{"formula": "Sc3AlO6", "sg": "R-3, no. 148", "case": "Sc self-interstitial, growth conditions most conducive to defect formation", "xc": "ML-r2SCAN with HSE06 band edges", "remark": "further charges may be stable", "defect formation enthalpy with the Fermi energy at midgap [eV]": 0.79}
{"formula": "Ba3Ge6O9N4 (001) surface", "sg": "P1, no. 1", "xc": "ML-r2SCAN", "surface energy σ [J m⁻²]": 1.02}